Estimates from a network trained on simulations for real and hypothetical materials

With ML-RPBE, we obtain for an Al2 Ir3 Ti2(10-11) slab in R-3m, No. 166 an adsorption energy of Cl by RPBE of -1.75 eV. With an ML model of the study of adsorption in HSE06+D4 (starting from r2SCAN+rVV10's structures), we obtain for the (110) surface of Cd4Te3S in Pmm2 an adsorption energy of CO by HSE06+D4 of -0.32 eV. With an ML model of the study of adsorption in HSE06+D4 (starting from r2SCAN's structures), we obtain for a Ga1 P1 Si1(010) slab in Pmn2₁, No. 31 an adsorption energy of O by HSE06+D4 of 0.97 eV. Calculations on a Cd9 In1 Pd2(0001) slab in P-3m1, No. 164 with ML-r2SCAN yield an adsorption energy of S by r2SCAN of -0.48 eV. With ML-r2SCAN, we obtain for a Ge3 Pt4 S2(111) slab in Fddd, No. 70 an adsorption energy of CO by r2SCAN of -1.30 eV. Calculations on the (100) surface of BaLaIr2Si6 in P4mm with ML-r2SCAN yield an adsorption energy of OOH by r2SCAN of 1.98 eV. With ML-RPBE, we obtain for a Mg7 N8 Nb1(100) slab in Fm-3m, No. 225 an adsorption energy of Cl by RPBE of -0.67 eV. With ML-r2SCAN, we obtain for the (211) surface of La3Ni4In4 in I-43m an adsorption energy of H by r2SCAN of -0.93 eV. Calculations on a Co3 Ni1 Sc4(21-30) slab in P6₃/mmc, No. 194 with ML-RPBE yield an adsorption energy of N by RPBE of -1.76 eV. With ML-r2SCAN, we obtain for an Au3 B1 C1 Hf6 Ni4 Rh3(001) slab in P4mm, No. 99 an adsorption energy of H by r2SCAN of -0.35 eV. With ML-RPBE, we obtain for a Ba1 Co1 Mn1 O5 Y1(010) slab in Pm, No. 6 an adsorption energy of C by RPBE of 3.45 eV. With ML-RPBE, we obtain for the (101) surface of PbTiO3 in Pnma an adsorption energy of H by RPBE of 0.28 eV.